Estimated by a model fitted to DFT

According to ML-predicted r2SCAN+rVV10, P63/mmc Cd(10-11) on I41md TaAs(001) has a work of separation of 2.6 J/m².
At the ML-predicted r2SCAN+rVV10 level, Pt3Sn(111) on MoB2(10−14) (rhombohedral MoB2 structure) (remark: this method has passed no lab check, and failed one on pairs that react) shows a work of separation of 3.5 J/m².
At the ML-predicted r2SCAN+rVV10 level, Fm-3m KI(110) on P41212 TeO2(110) shows a work of separation of 0.4 J/m².
At the ML-predicted r2SCAN+rVV10 level, a tetragonal BaTiO₃ (110)/LaInO₃ (110) stack shows a work of separation of 1.6 J/m².
At the ML-predicted r2SCAN+rVV10 level, a VH₂ (110)/TaN (11-20) (P-62m) stack shows a work of separation of 3.2 J/m².
According to ML-predicted r2SCAN+rVV10, a SnO₂ (100)/cubic C (100) stack has a work of separation of 2.3 J/m².
At the ML-predicted r2SCAN+rVV10 level, a Nb₅B₆ (010)/PbBr₂ (100) stack (remark: this method failed a lab check: work of separation) shows a work of separation of 1.6 J/m².
At the ML-predicted r2SCAN+rVV10 level, an AlN (11-20)/LiZnN (110) stack shows a work of separation of 1.4 J/m².
At the ML-predicted r2SCAN+rVV10 level, Im-3m V(100) on P63/mmc Ru(0001) shows a work of separation of 5.2 J/m².
According to ML-predicted r2SCAN+rVV10, the V₂C (110) (ζ-Fe2N type)–Sc (0001) interface (remark: this method has passed no lab check, and failed one on pairs that react) has a work of separation of 3.6 J/m².
At the ML-predicted r2SCAN+rVV10 level, a NbGa₃ (001)/Nb₃Au (111) stack shows a work of separation of 3.4 J/m².
According to ML-predicted r2SCAN+rVV10, a Zr₃O (11-23)/AgCl (110) stack (remark: this method failed a lab check: work of separation) has a work of separation of 2.3 J/m².
According to ML-predicted r2SCAN+rVV10, a Cu (110)/YNbO₄ (010) stack (remark: this method failed a lab check: work of separation) has a work of separation of 0.9 J/m².
According to ML-predicted r2SCAN+rVV10, Pb(001) on Si2N2O(010) (sinoite structure) (remark: this method failed its lab check) has a work of separation of 0.8 J/m².
At the ML-predicted r2SCAN+rVV10 level, a Co₂Al₉ (001)/Te (10-10) stack (remark: this method failed a lab check: work of separation) shows a work of separation of 1.3 J/m².
According to ML-predicted r2SCAN+rVV10, a Pd₂B (101)/Zr (0001) stack has a work of separation of 4.1 J/m².